Learned estimates of DFT results for possibly hypothetical materials (not calculations):

With ML-r2SCAN+rVV10 with HSE06 band edges, we obtain for monoclinic BiVO4(010) on top of rhombohedral RbPrSe2(0001), coincidence cell 2 (remark: 4f levels left out) a valence-band offset (BiVO4 minus RbPrSe2) of -2.86 eV. Calculations on orthorhombic Si2CN4(100) on top of monoclinic BiVO4(010) with ML-r2SCAN+rVV10 with HSE06 band edges yield a valence-band offset (Si2CN4 minus BiVO4) of 0.54 eV. Calculations on rhombohedral Bi2Te2Se(0001) on top of rhombohedral KBrO3(11-20) with ML-r2SCAN+rVV10 with HSE06 band edges yield a valence-band offset (Bi2Te2Se minus KBrO3) of 1.96 eV. With ML-r2SCAN+rVV10 with HSE06 band edges, we obtain for trigonal BaMg2Sb2(10-11) on top of orthorhombic Sr2Nb2O7(010) a valence-band offset (BaMg2Sb2 minus Sr2Nb2O7) of 3.95 eV. With ML-r2SCAN+rVV10 with HSE06 band edges, we obtain for R-3 ZnPdF6(01-12) on R-3 CaPdF6(01-12) a valence-band offset (ZnPdF6 minus CaPdF6) of -0.26 eV. Calculations on monoclinic LaNbO4(010) on top of tetragonal CaHI(001), coincidence cell 2 with ML-r2SCAN+rVV10 with HSE06 band edges yield a valence-band offset (LaNbO4 minus CaHI) of -1.20 eV. Calculations on R-3 La4Ti3O12(0001) on P-3m1 BaMg2As2(0001) with ML-r2SCAN+rVV10 with HSE06 band edges yield a valence-band offset (La4Ti3O12 minus BaMg2As2) of -3.46 eV. Calculations on cubic IrP3(100) on top of cubic InP(100), coincidence cell 2 with ML-r2SCAN+rVV10 with HSE06 band edges yield a valence-band offset (IrP3 minus InP) of 1.34 eV. Calculations on tetragonal PdS(101) on top of tetragonal RbAlF4(001) with ML-r2SCAN+rVV10 with HSE06 band edges yield a valence-band offset (PdS minus RbAlF4) of 1.93 eV. Calculations on monoclinic Pb2O3(10-1) on top of rhombohedral KBiS2(10-14) with ML-r2SCAN+rVV10 with HSE06 band edges yield a valence-band offset (Pb2O3 minus KBiS2) of -0.84 eV. With ML-r2SCAN+rVV10 with HSE06 band edges, we obtain for trigonal ZrS2(0001) on top of tetragonal Zn3P2(001) a valence-band offset (ZrS2 minus Zn3P2) of -1.23 eV. With ML-r2SCAN+rVV10 with HSE06 band edges, we obtain for tetragonal BaTiO3(110) on top of cubic Xe(111) a valence-band offset (BaTiO3 minus Xe) of 1.34 eV. With ML-r2SCAN+rVV10 with HSE06 band edges, we obtain for tetragonal Cs2HgO2(101) on top of cubic InP(100) a valence-band offset (Cs2HgO2 minus InP) of -1.57 eV. Calculations on cubic CaF2(111) on top of orthorhombic ThSe2(001) with ML-r2SCAN+rVV10 with HSE06 band edges yield a valence-band offset (CaF2 minus ThSe2) of -5.48 eV. With ML-r2SCAN+rVV10 with HSE06 band edges, we obtain for P41212 MgAs4(100) on P2/c GdTaO4(001) (remark: 4f levels left out) a valence-band offset (MgAs4 minus GdTaO4) of 3.92 eV. With ML-r2SCAN+rVV10 with HSE06 band edges, we obtain for P63/mmc WS2(0001) on Fm-3m PbS(110) a valence-band offset (WS2 minus PbS) of -0.75 eV.